{"formula": "YHf4Zn3Ni3PtRh4", "sg": "Cm", "xc": "ML-r²SCAN", "reflectivity for light of wavelength 450 nm [%]": 49.0}
{"formula": "C10H8GaCl6O4S2", "sg": "P-1", "xc": "ML-r2SCAN+rVV10", "specific heat c_v at 298 K [J/g·K]": 0.759}
{"formula": "Zn3Al2P4", "sg": "C2/c", "xc": "ML-r²SCAN", "maximum polar-mode LO frequency ω_LO [cm^-1]": 464}
{"formula": "TlCl3 (thallic chloride)", "sg": "R-3c", "case": "at a temperature of 300 K", "xc": "ML-r²SCAN", "constant-volume heat capacity [MJ/(m³ K)]": 1.43}